Crystal  Space group  System  Theory  Result
FePd2F8  C2/m  -  ML-r2SCAN+U+rVV10  bulk modulus 57 GPa
rhombohedral TiNb3O6 (10-11) on top of cubic NaBr (110)  -  -  ML-r2SCAN+rVV10 with HSE06 band edges  valence offset (film less substrate) 2.46 eV
CsAlCdCoSe4  P-1  temperature: 300  ML-DFT (r2SCAN)  mean lattice thermal conductivity with one isotope of each element at 300 K by the Boltzmann equation in r2SCAN 0.76 W/(m K)
Sr8Pd2In  C2/m  (310) surface  ML-DFT (r2SCAN)  adsorption energy of O by r2SCAN -2.84 eV